{"compound": "LaTi on amorphous Al2O3 with 7 O/nm² between them", "method": "ML-r²SCAN", "remark": "a learned potential made the glass", "unrelaxed work of separation [J/m²]": 2.63}
{"compound": "orthorhombic CaMn3Si2O8", "space_group": "Pmn2_1", "method": "ML-r²SCAN+U", "remark": "without LO-TO splitting", "highest zone-center phonon [cm⁻¹]": 990}
{"compound": "hexagonal NaAs3F10", "space_group": "P6_3", "method": "ML-HSE", "electronic permittivity": 2.18}
{"compound": "I4/mcm CoSn2(110) on I4/mmm Sr2TiO4(001), fit 2", "method": "ML-r²SCAN+rVV10 with HSE06 band edges", "remark": "this method failed a lab check", "electron barrier [eV]": 0.47}
{"compound": "tetragonal BaCuCrH7", "space_group": "I4_1/acd", "method": "ML-r²SCAN+U", "hole mass [m_e]": 7.0}
{"compound": "tetragonal HfTiO4", "space_group": "I4_1/a", "system": "interstitial H atom", "method": "ML-DD-RSH-CAM", "remark": "further charges may be stable", "transition level above valence band (0/-1) [eV]": 5.06}
{"compound": "SrGeO3–Bi0.5La0.5AlO3 heterointerface, strained to NaSbO3 (001)", "method": "an ML model of a dielectric-dependent hybrid + spin-orbit coupling", "remark": "this method failed a lab check", "hole barrier from the first layer into the second [eV]": -0.33}
{"compound": "cubic YCu3Rh4O12", "space_group": "Im-3", "method": "ML-r²SCAN", "remark": "without LO-TO splitting", "highest zone-center phonon [cm⁻¹]": 643}
{"compound": "amorphous Ge42Se11Te47", "method": "ML-r²SCAN with HSE06's shift", "remark": "a learned potential made the glass; this method failed a lab check", "predicted Tauc gap [eV]": 0.46}
{"compound": "crystalline BiC–a-Al2O3 interface, with 2 O/nm² at the interface", "method": "ML-r²SCAN", "remark": "a learned potential made the glass", "unrelaxed work of separation [J/m²]": 1.54}
{"compound": "cubic LiCl(100)/cubic BaO(100)", "method": "ML-r²SCAN+rVV10 with HSE06 band edges", "valence offset (film less substrate) [eV]": -2.11}
{"compound": "amorphous 75.8HfO2–24.2In2O3 (mol%)", "method": "ML-r²SCAN+rVV10", "remark": "a learned potential made the glass", "density [g/cm³]": 8.50}
{"compound": "amorphous Y0.76Si0.24O1.042N0.385", "method": "ML-r²SCAN", "remark": "a learned potential made the glass", "predicted gap with tail states [eV]": 3.12}
{"compound": "tetragonal Ti3GeC", "space_group": "P4/mmm", "method": "ML-r²SCAN", "bulk modulus [GPa]": 164}
{"compound": "orthorhombic Hf3CAs", "space_group": "Cmcm", "method": "ML-r²SCAN", "predicted band gap [eV]": 0.00}
{"compound": "monoclinic Cu2CdSnSe3S", "space_group": "Cm", "system": "Ga-on-Sn substitution", "method": "ML-r²SCAN with HSE06 band edges", "remark": "further charges may be stable", "transition level above valence band (0/-1) [eV]": 0.02}
{"compound": "cubic Li3As", "space_group": "Fm-3m", "method": "ML-r²SCAN", "bulk modulus [GPa]": 38.9}
{"compound": "hexagonal GaP", "space_group": "P6_3mc", "system": "antisite P on the Ga sublattice, under the most favorable growth conditions for the defect", "method": "ML-r²SCAN with HSE06 band edges", "remark": "further charges may be stable", "formation energy with Fermi level in mid gap [eV]": 1.97}
{"compound": "amorphous Zn50Sn31Pb19 oxide", "method": "ML-r²SCAN+rVV10", "remark": "a learned potential made the glass", "density [g/cm³]": 6.65}
{"compound": "cubic BaSnO3(110) deposited on orthorhombic Ag3PSe4(010)", "method": "ML-r²SCAN+rVV10", "remark": "this method failed a lab check", "work of separation [J/m²]": 0.70}
{"compound": "hexagonal TiC", "space_group": "P6_3mc", "system": "antisite Ti on the C sublattice", "method": "ML-r²SCAN", "remark": "further charges may be stable", "transition level above valence band (+1/0) [eV]": 1.06}
{"compound": "trigonal CsAg3Ba(CN)6", "space_group": "P312", "method": "ML-r²SCAN", "bulk modulus [GPa]": 20.2}
{"compound": "a-N2Ti2O9 on a 4H-SiC substrate", "method": "ML-r²SCAN with hybrid band edges", "remark": "a learned potential made the glass; this method failed a lab check", "electron barrier [eV]": 0.33}
{"compound": "monoclinic Cu2Al2TeSe3", "space_group": "C2", "system": "Au-on-Te substitution, under the most favorable growth conditions for the defect", "method": "ML-r²SCAN with HSE06 band edges", "remark": "further charges may be stable", "formation energy with Fermi level in mid gap [eV]": 2.01}